These calculated values have been blurred a little, so none is exact

crystal & symmetry & system & functional & remark & neutral-state association energy [eV] \\
\hline
monoclinic HfO2 & P21/c & interstitial F and Al at a site normally held by Hf side by side & approximate HSE06 & Al_Hf–F_i(0) can rearrange into a lower defect; Al_Hf–F_i can rearrange into a lower defect; the host may rearrange around F_i(0); F_i can rearrange into a lower defect & 2.35 \\